| Formula | Space group | Theory | c-axis hole effective mass [mₑ] |
|---|---|---|---|
| GaHF2 | #58 | ML-r2SCAN | 1.33 |
| LiC3O3 | #70 | ML-r2SCAN | 2.37 |
| Na2Hg(HF2)F4 | #58 | ML-r2SCAN | 15.3 |
| Bi4Se3S3 | #167 | ML-r²SCAN+rVV10 | 0.86 |
| Ti10H14NiO12 | C2/c | ML-r²SCAN+U+rVV10 | 5.3 |
| Ba6Co(CN2)2N3 | #18 | ML-r2SCAN | 6.1 |
| K6OBr4 | #1 | ML-r²SCAN+rVV10 | 14.2 |
| KLaTe4 | #125 | ML-r²SCAN+rVV10 | 7.0 |